Estimates from a network trained on simulations for materials that may not exist:

formula & space group & system & method & result \\
\hline
Zr3V5AsO17 & P-1 & - & ML-r²SCAN+U & shear modulus of elasticity 61 GPa \\
Y16In7NiSn8 & P-42m & Y diffusion via vacancies, path: the easiest & ML-r²SCAN on a learned potential's paths & migration energy barrier 1.10 eV \\
Ca2LaTaO6 & Pc & - & ML-r²SCAN & heat of formation -3.46 eV atom⁻¹ \\
RaIn4Se7 & P31 & - & ML-r²SCAN & hole effective mass 1.70 m0 \\